Estimates from a network trained on simulations for possibly hypothetical materials (not simulated directly):

NaHgO (C2/m, no. 12) | ML-r2SCAN + SOC | r2SCAN+SOC band gap 1.56 eV
Zr2Ti2C3 (R-3m, no. 166) | ML-r²SCAN | cohesion energy 7.17 eV atom⁻¹
InP–ZnSe1−xTex (x = 0.25) heterointerface (substrate: AlP0.6875Sb0.3125(001)) | ML-HSE06 + SOC | estimated bandgap of the first layer 1.43 eV
AgZnGaO3 (Cm, no. 8) | ML-r2SCAN+rVV10 and r2SCAN | absolute value of the hydrostatic piezoelectric charge coefficient 0.88 pC/N
La6Ge2HfSe3 (I4/mmm, no. 139) | ML-r2SCAN+rVV10 | imaginary part of the relative permittivity at 633 nm 9.9
Ho3Al (Pm-3m, no. 221) | ML-r²SCAN | √⟨v_F²⟩ 3.65 ×10⁵ m/s
Li2ScInO4 (P-3m1, no. 164) | ML-r2SCAN shifted to the HSE06 gap | optical birefringence at 589 nm 0.077
bismuthyl iodide (BiOI) (P4/nmm, no. 129) | ML-r2SCAN+rVV10 | hole effective mass mh* in the (001) plane 0.58 m₀
Sr2MgCu3As4 (P-4m2, no. 115) | ML-r²SCAN | imaginary part of the interband dielectric function at 2 eV 5.95
AgMn2InTe4 (P3, no. 143) | ML-r2SCAN+rVV10 and HSE06 | wavenumber of the highest-lying longitudinal polar phonon 210 1/cm
MgAg4S3 (Cmcm, no. 63) | ML-r2SCAN shifted to the HSE06 gap | refractive index n (λ → ∞) 2.63
Cs2CN2 (C2/m, no. 12) | ML-r²SCAN | centroid of the phonon DOS 367 1/cm
ordered K0.25Li0.75YTe2 (P21/c, no. 14) | ML-r2SCAN+rVV10 | gap to the next-higher conduction band 0.07 eV
FePa6Au2 (C2/m, no. 12) | ML-r²SCAN | maximum plasma energy ħω_p 2.90 eV
scandium sesquitelluride (Sc2Te3) (Imm2, no. 44) | ML-r2SCAN+rVV10 | estimated direct band gap with SOC 0.65 eV
Sr2OPt4Al3 (P-4m2, no. 115) | ML-r²SCAN | maximum plasma energy ħω_p 4.72 eV
BiNiCuO6 (P42nm, no. 102) | ML-r2SCAN+U | largest magnetic moment from the spin density integrated over an atomic sphere 1.45 μ_B
Sr3NiPtAuZn3 (P-6, no. 174) | ML-r²SCAN | D(EF) 0.515 per eV per atom
KBaYMoO6 (P42/mmc, no. 131) | ML-r²SCAN | volume 14.4 A^3/atom
Gd2Hf2O5Se2 (I4/mmm, no. 139) | ML-r²SCAN | elastic tensor component C13 72 GPa
CoNi4Pt4 (I4/mmm) | ML-r²SCAN | D(EF) 0.88 per eV per atom
Yb6Fe3GeBi2P (Pmc21, no. 26) | ML-r²SCAN | unsigned degree of spin polarisation at EF 15.5 %
La(OH)2F (P21/m, no. 11) | ML-r²SCAN | cV(298 K) 0.544 J g⁻¹ K⁻¹
Li4In3RhO8 (R-3m, no. 166) | ML-r²SCAN | ab-plane effective electron mass 0.76 m₀
BaSi(AsO4)2 (P-3, no. 147) | ML-r²SCAN | rate of change of the band gap with pressure 42 meV/GPa
Tl2SnNb6Cl18 (R-3, no. 148) | ML-r2SCAN shifted to the HSE06 gap | optical birefringence at 589 nm 0.059
Mg2Zn6In3N6O (Cm, no. 8) | ML-r²SCAN | Young's modulus E 137 GPa
IrZn4C3 (R-3m) | ML-r²SCAN | cohesion energy 4.21 eV atom⁻¹
ordered Ba0.8Ca0.2S (Immm, no. 71), temp. 300 K | ML-r2SCAN+rVV10 | κph 3.53 W m-1 K-1
Nb7CoCl12 (R-3) | ML-HSE | estimated electronic band gap Eg with SOC included 1.11 eV
Na2Mg3Pb2 (P-42c, no. 112) | ML-r²SCAN | position of the lowest plasmon resonance 10.7 eV
P-4m2 Si3Ge(112) [diamond structure (110)] on Pnma SrCO3(101), fit 3 | ML-r2SCAN+rVV10 | closest atomic contact across the interface 1.78 Å